{"formula": "SrAuSn(1 1 0)", "sg": "#107", "xc": "ML-RPBE", "adsorption energy of C by RPBE [eV]": 3.95}
{"formula": "KTaSiO5(0 0 1)", "sg": "#15", "xc": "ML-RPBE", "adsorption energy of H by RPBE [eV]": 0.95}
{"formula": "Co2CrGe(0 0 1)", "sg": "#139", "xc": "an ML model of the study of adsorption in HSE06 (starting from r2SCAN's structures)", "adsorption energy of CO by HSE06 [eV]": -2.04}
{"formula": "AgRh2(0001)", "sg": "#194", "xc": "ML-RPBE", "adsorption energy of H by RPBE [eV]": -0.02}
{"formula": "AuSb2O6(3 0 1)", "sg": "#136", "xc": "ML-RPBE", "adsorption energy of OH by RPBE [eV]": 0.90}
{"formula": "LaMoO3", "sg": "Pnma", "case": "(121) surface", "xc": "ML-r²SCAN", "adsorption energy of H by r2SCAN [eV]": -0.93}
{"formula": "YIn3N4(0 1 0)", "sg": "#31", "xc": "an ML model of the study of adsorption in HSE06+D4 (starting from r2SCAN's structures)", "adsorption energy of O by HSE06+D4 [eV]": 1.77}
{"formula": "Pr12In5Si9(2-1-11)", "sg": "#157", "xc": "ML-RPBE", "adsorption energy of H by RPBE [eV]": -0.51}
{"formula": "AlB2-type thorium disilicide(0001)", "xc": "an ML model of the study of adsorption in HSE06+D4 (starting from r2SCAN's structures)", "adsorption energy of H by HSE06+D4 [eV]": -0.36}
{"formula": "Cs4Mn3Br10", "sg": "I4/mmm", "case": "(001) surface", "xc": "an ML model of the study of adsorption in HSE06+D4 (starting from r2SCAN's structures)", "adsorption energy of CO by HSE06+D4 [eV]": -0.20}
{"formula": "MgCd2O3(1 1 0)", "sg": "#9", "xc": "an ML model of the study of adsorption in HSE06 (starting from r2SCAN's structures)", "adsorption energy of O by HSE06 [eV]": 3.21}
{"formula": "Ba3Cr2MoO9(11-20)", "sg": "#194", "xc": "ML-r²SCAN", "adsorption energy of H by r2SCAN [eV]": -0.60}
{"formula": "Ni5GaSi(1 0 0)", "sg": "#123", "xc": "ML-RPBE", "adsorption energy of H by RPBE [eV]": -0.56}
{"formula": "Nb16ZnNi8Rh3(10-11)", "sg": "#167", "xc": "an ML model of the study of adsorption in HSE06+D4 (starting from r2SCAN's structures)", "adsorption energy of S by HSE06+D4 [eV]": -3.56}
{"formula": "Ca2AlGe2(5 1 0)", "sg": "#12", "xc": "ML-r²SCAN", "adsorption energy of O by r2SCAN [eV]": -2.04}
{"formula": "Sc10In4Sb5P2(1 0 0)", "sg": "#64", "xc": "an ML model of the study of adsorption in HSE06+D4 (starting from r2SCAN's structures)", "adsorption energy of OH by HSE06+D4 [eV]": -1.89}
{"formula": "Pt2NiAg(1 0 1)", "sg": "#123", "xc": "an ML model of the study of adsorption in HSE06+D4 (starting from r2SCAN+rVV10's structures)", "adsorption energy of CO by HSE06+D4 [eV]": -1.99}
{"formula": "Ag3TaO4(1 1 0)", "sg": "#121", "xc": "ML-RPBE", "adsorption energy of H by RPBE [eV]": 0.01}
{"formula": "Y3La2Zr3N8", "sg": "R-3m", "case": "(01-12) surface", "xc": "ML-RPBE", "adsorption energy of OH by RPBE [eV]": -1.46}
{"formula": "Ba2SnS3", "sg": "C2/c", "case": "(20-1) surface", "xc": "an ML model of the study of adsorption in HSE06 (starting from r2SCAN's structures)", "adsorption energy of HCOO by HSE06 [eV]": -0.70}
{"formula": "Ba4ZnSi3(0 1 1)", "sg": "#38", "xc": "ML-r²SCAN", "adsorption energy of CH3 by r2SCAN [eV]": 0.10}
{"formula": "Al2SiTe(1 1 0)", "sg": "#122", "xc": "an ML model of the study of adsorption in HSE06+D4 (starting from r2SCAN+rVV10's structures)", "adsorption energy of H by HSE06+D4 [eV]": -0.20}
{"formula": "CaCo5Ga2(1 0 3)", "sg": "#71", "xc": "ML-RPBE", "adsorption energy of H by RPBE [eV]": -0.54}
{"formula": "YScNbN3(20-21)", "sg": "#156", "xc": "ML-r²SCAN", "adsorption energy of Cl by r2SCAN [eV]": -3.06}
{"formula": "Ti2SnSi3(0 0 1)", "sg": "#38", "xc": "ML-RPBE", "adsorption energy of S by RPBE [eV]": -0.71}
{"formula": "NdSc5Nb(1 3 0)", "sg": "#63", "xc": "an ML model of the study of adsorption in HSE06 (starting from r2SCAN's structures)", "adsorption energy of Cl by HSE06 [eV]": -3.19}
{"formula": "Sr4Pd(0 1 0)", "sg": "#64", "xc": "ML-r²SCAN", "adsorption energy of H by r2SCAN [eV]": -0.66}
{"formula": "Hf3Th3CrN8", "sg": "R3m", "case": "(11-20) surface", "xc": "ML-r²SCAN", "adsorption energy of S by r2SCAN [eV]": -2.94}
{"formula": "RbAgSc2V4O14(1 0 0)", "sg": "#4", "xc": "an ML model of the study of adsorption in HSE06+D4 (starting from r2SCAN's structures)", "adsorption energy of CO by HSE06+D4 [eV]": -0.70}
{"formula": "Gd6Al9SiO23N(0 2 1)", "sg": "#5", "xc": "an ML model of the study of adsorption in HSE06 (starting from r2SCAN's structures)", "adsorption energy of H by HSE06 [eV]": -0.38}
{"formula": "Ca2Nb6AlB3O23(0 1 0)", "sg": "#13", "xc": "ML-RPBE", "adsorption energy of O by RPBE [eV]": 2.89}
{"formula": "Co4Si", "sg": "I4/m", "case": "(121) surface", "xc": "ML-RPBE", "adsorption energy of H by RPBE [eV]": -0.49}